Compound; Space group; System; Functional; Energy of formation [eV]
CaPdGe (calcium palladium germanide); P21/c, #14; V_Ca^0, Ca-rich; ML-DFT-r2SCAN; 2.84
NdTa3O9 (neodymium tantalum oxide); P21/m, #11; V_O^0, O-rich; ML-DFT-r2SCAN; 6.05
ZnBAsO5; P31, #144; V_O^0, O-rich; ML-DFT-r2SCAN; 2.09
FeSi-type PtGa; -; V_Pt^0, Pt-rich; ML-DFT-r2SCAN; 1.23